Approximate values: calculated results with some random noise added.

Method: approximate DFT (r2SCAN); property: segregation energy (from the interior of Al0.25Ga0.75N); structure: cadmium sitting on aluminum or gallium sites where the Al₀.₂₅Ga₀.₇₅N layer meets the underlying GaN(0001) (incorporated dose: 2.85x10^14 at/cm2); value: about 0.02 eV.
Property: segregation energy (from the interior of Si0.75Ge0.25); system: Se in place of Ge or Si at the interface of Si on Si0.75Ge0.25(001) (1.66×10¹⁴ per cm²) (remark: the alloy is an ordered stand-in); approximate DFT (r2SCAN) value: about 0.00 eV.
The approximate DFT (r2SCAN) value of the segregation energy (from the interior of Si) for the Si₀.₅Ge₀.₅/Si(111) heterojunction with Sn on an interfacial Ge or Si site (incorporated dose: 1.95x10^14 at/cm2) (remark: the alloy is an ordered stand-in) is 0.0 eV.
Note that the approximate hybrid DFT (HSE06) segregation energy (from the interior of Si) for O as an interstitial at the interface of Ge on Si(001) (1.69×10¹⁴ per cm²) (remark: a nearly equal site gives another shift) is about -0.04 eV.
In the case of Fe in place of Al or Ga at the interface of Al0.25Ga0.75As on GaAs(001) (1.56×10¹⁴ per cm²), the segregation energy (from the interior of Al0.25Ga0.75As) from approximate hybrid DFT (HSE06) is -0.1 eV.
At the approximate hybrid DFT (HSE06) level, the segregation energy (from the interior of In0.5Al0.5As) for an interfacial Si impurity occupying the Al, Ga or In site in the In₀.₅Al₀.₅As-on-In₀.₅Ga₀.₅As(001) heterostructure (incorporated dose: 1.44x10^14 at/cm2) is about -0.3 eV.
Within the approximate DFT (r2SCAN) approximation, the segregation energy (from the interior of Si) for the Si₀.₅Ge₀.₅/Si(111) heterojunction with Mg on an interfacial Ge or Si site (incorporated dose: 0.65x10^14 at/cm2) (remark: the alloy is an ordered stand-in) takes the value about -0.5 eV.
The approximate hybrid DFT (HSE06) functional places the segregation energy (from the interior of Al0.25Ga0.75As) for the Al₀.₂₅Ga₀.₇₅As/GaAs(001) heterostructure with an interfacial As atom replaced by C (incorporated dose: 1.56x10^14 at/cm2) at about 0.03 eV.
Our approximate hybrid DFT (HSE06) estimate of the segregation energy (from the interior of Si0.25Ge0.75) for Ge on (001)-oriented Si₀.₂₅Ge₀.₇₅ with Se occupying Ge or Si lattice sites at the interface (incorporated dose: 1.59x10^14 at/cm2) (remark: the alloy is an ordered stand-in) is -0.16 eV.
